Machine-learning estimates, not calculations

surrogate HSE06 gives the lithium–carbon complex (Li(i)–C(Hf)) in hafnia (Pca21, #29) a pairing energy (positive if bound) for C(Hf)[5−] + Li(i)[−] ⇌ (C(Hf)–Li(i))[6−] of 2.44 eV.